Surrogate-model predictions

cubic Pd₁₆S₇(110)/tetragonal CoPt(100) junction | estimated r²SCAN+rVV10 | work of separation per unit area: 3.31 J m-2
tetragonal Ga₂Te₅(121)/monoclinic Ba₂ZnO₃(001) junction | estimated r²SCAN+rVV10 | work of separation per unit area: 1.16 J m-2
bcc Nb(100)/rock-salt KH(100) junction | estimated r²SCAN+rVV10 (remark: this method failed a lab check: work of separation) | work of separation per unit area: 0.83 J m-2
hexagonal TaB₂(101̄1)/hexagonal HfB₂(0001) junction | estimated r²SCAN+rVV10 | work of separation per unit area: 5.01 J m-2
cubic CsAu(100)/orthorhombic PtGeSe(100) junction | estimated r²SCAN+rVV10 | work of separation per unit area: 1.11 J m-2
hexagonal Zn(101̄0)/hexagonal Ni₃N(101̄1) junction | estimated r²SCAN+rVV10 | work of separation per unit area: 3.85 J m-2
cubic TiN(100)/CsCl-type TmTl(100) junction | estimated r²SCAN+rVV10 | work of separation per unit area: 2.02 J m-2
orthorhombic Zr₃AlN(001)/hexagonal MoN(112̄0) junction | estimated r²SCAN+rVV10 | work of separation per unit area: 3.76 J m-2
hexagonal AuSn(101̄1)/orthorhombic Ag₂SiO₃(001) junction | estimated r²SCAN+rVV10 (remark: this method failed a lab check: work of separation) | work of separation per unit area: 1.64 J m-2
CrB-type NiB(111)/413 MAX phase AlTi₄N₃(0001) junction | estimated r²SCAN+rVV10 | work of separation per unit area: 5.06 J m-2
quartz-structured SiO₂(0001) covered by Al(001) | estimated r²SCAN+rVV10 (remark: this method failed a lab check: a work of adhesion's change between two substrates) | interface separation energy: 0.19 J m-2
P6/mmm HfB2(0001) on P63/mmc WS2(0001) | estimated r²SCAN+rVV10 (remark: this method failed a lab check: work of separation) | work of separation per unit area: 2.39 J m-2
orthorhombic ScSi(010)/cubic K₂SiF₆(110) junction | estimated r²SCAN+rVV10 (remark: this method failed a lab check: work of separation) | work of separation per unit area: 0.44 J m-2
NiAs-type RhTe(101̄1)/cubic ZrN(100) junction | estimated r²SCAN+rVV10 | work of separation per unit area: 2.39 J m-2
cubic LaCd(100)/monoclinic CoGe(100) junction | estimated r²SCAN+rVV10 | work of separation per unit area: 3.08 J m-2
R-3m Bi2GeTe4(0001) on Cmc21 Ag5SbS4(110) | estimated r²SCAN+rVV10 | work of separation per unit area: 0.28 J m-2
I-42m Cu2ZnSiTe4(001) on P-43m Cu3TaTe4(100) | estimated r²SCAN+rVV10 | work of separation per unit area: 0.85 J m-2
P-6m2 WN(10-10) on Fm-3m Cu(100) | estimated r²SCAN+rVV10 | work of separation per unit area: 2.01 J m-2
SnO₂(100) covered by Ir(001) | estimated r²SCAN+rVV10 (remark: this method failed a lab check: a work of adhesion's change between two substrates) | interface separation energy: 2.39 J m-2
cubic ScAl₃(110)/tetragonal Nb₃B₂(111) junction | estimated r²SCAN+rVV10 | work of separation per unit area: 3.5 J m-2
P6/mmm LaGa2(10-11) on I4/mcm CoSn2(100) | estimated r²SCAN+rVV10 | work of separation per unit area: 1.85 J m-2
hexagonal BaAgSb(0001)/orthorhombic Ca₃VN₃(010) junction | estimated r²SCAN+rVV10 | work of separation per unit area: 0.91 J m-2
Fm-3m AgBr(100) on R-3m Al4C3(0001) | estimated r²SCAN+rVV10 | work of separation per unit area: 0.62 J m-2
orthorhombic NiSi(001)/hexagonal WN(0001) junction | estimated r²SCAN+rVV10 | work of separation per unit area: 4.95 J m-2
hexagonal LaZn₅(0001)/orthorhombic Ti₆Ge₅(110) junction | estimated r²SCAN+rVV10 | work of separation per unit area: 2.77 J m-2
bcc K(110)/tetragonal CuGaS₂(110) junction | estimated r²SCAN+rVV10 (remark: this method failed a lab check: work of separation) | work of separation per unit area: 1.35 J m-2
AuCu3-type TmIn₃(100)/cubic CaS(100) junction | estimated r²SCAN+rVV10 (remark: this method failed a lab check: work of separation) | work of separation per unit area: 0.67 J m-2
tetragonal Ti₂N(110)/trigonal MgAl₂C₂(0001) junction | estimated r²SCAN+rVV10 (remark: this method failed a lab check: work of separation) | work of separation per unit area: 2.73 J m-2
α-MoGe₂(001)/rhombohedral CuInO₂(011̄2) junction | estimated r²SCAN+rVV10 (remark: this method failed a lab check: work of separation) | work of separation per unit area: 2.14 J m-2
fcc Cu(100)/body-centered tetragonal In(001) junction | estimated r²SCAN+rVV10 | work of separation per unit area: 2.11 J m-2
L12 NbRh₃(110)/hexagonal LiO(0001) junction | estimated r²SCAN+rVV10 (remark: this method failed a lab check: work of separation) | work of separation per unit area: 4.73 J m-2
cubic PbSe(110)/cubic Mg₂Ge(110) junction | estimated r²SCAN+rVV10 | work of separation per unit area: 1.2 J m-2